Estimates, from a fitted model

# ML-estimated average volume per atom [Å³]; ML-estimated formation enthalpy [eV/at.]
PtSi2U (No. 63): 17.60 -0.76
Cs3F7U: 22.4 -3.49
Ca13Pt2U: 38.0 -0.29
K5PuCl8O6: 24.4 -1.77
As4O20Tl2U3 (No. 2): 15.84 -2.19
K4O16S4Th (No. 15): 14.67 -2.22
Cu3P4U3: 17.44 -0.85
NaS3TlU: 25.5 -1.40
H2LiNpO7Se: 12.34 -1.80
Bi3O8PaRb2: 18.18 -2.06
AlB6H21U6K2S13: 15.27 -0.77
CsSe6U2: 29.0 -1.32
Al2.7Ga0.3Np: 19.27 -0.37
Mo4Np3P3S6Se5: 20.0 -1.09
O8S2Th: 13.06 -2.31
Gd0.6Th0.4Co: 20.5 -0.22